Neural-network predictions for materials that may not exist (not first-principles results)

Calculations on cristobalite-type PON (I2$_{1}$2$_{1}$2$_{1}$, #24) with ML-r2SCAN+rVV10 yield an energy of formation of -1.27 eV/atom.
Calculations on a Ti$_{4}$IrAl(50-1) slab (C2/m, #12) with ML-DFT (r2SCAN) yield a work function of 4.12 eV.
With ML-DFT (r2SCAN), we obtain for the (021) surface of Sc3Cu2Ni21Pt16 (Ibam) a work function of 4.75 eV.
With ML-DFT (r2SCAN), we obtain for Ti–Ge–Te–Se glass (7 at.% Ti, 28 at.% Ge, 49 at.% Te and 16 at.% Se) (remark: a learned potential made the glass) a static dielectric constant of 21.8.
With ML-hybrid DFT (HSE06), we obtain for ordered Cd$_{0.25}$Zn$_{0.75}$S (R3m, #160) an estimated band gap of 2.69 eV.
With ML-DFT (r2SCAN), we obtain for Rb$_{2}$(VO$_{2}$)(VO$_{3}$) (Ima2, #46) a shear modulus of 23.4 GPa.
With ML-r2SCAN+rVV10, we obtain for amorphous Ta82Ba18 oxide (remark: a learned potential made the glass) a formation energy of -3.12 eV/atom.
With ML-DFT (r2SCAN), we obtain for an YHfSi(001) slab (I4/mmm, #139) a work function of 2.73 eV.
With ML-r2SCAN+rVV10, we obtain for Ti(0001) deposited on TiO$_{2}$(001) (anatase structure) (remark: this method failed a lab check) a work of separation of 3.39 J/m².
Calculations on Ti$_{0.53}$Zn$_{0.26}$Si$_{0.21}$O$_{x}$ glass with ML-r2SCAN+rVV10 (remark: a learned potential made the glass) yield a formation energy of -2.89 eV/atom.
With ML-DFT (r2SCAN), we obtain for a dilute Zr solute in fcc Ag a heat of solution from its element of 0.39 eV.
With ML-r2SCAN+rVV10 with HSE06 band edges, we obtain for a film of Ag(111) on AgAlS$_{2}$(103) (remark: this method failed a lab check) an electron barrier of 1.62 eV.